# Neural-network predictions for known or invented materials

Mg2Al2V3SO13 [P-1]
functional: ML-r2SCAN+U and HSE06
wavenumber ν̃ of the most intense IR line: 723 cm⁻¹

BiCu₂O₂(AsO₄) [Pnma]
functional: ML-r2SCAN+U
Weiss temperature θW: -51 K

VMnPd4Si2 [R-3m]
functional: ML-r2SCAN meta-GGA
Debye temperature: 297 K

CdTi₂S₄ [Fd-3m]
functional: ML-r2SCAN meta-GGA
vibrational Helmholtz energy A_vib at 50 K: 39 meV atom⁻¹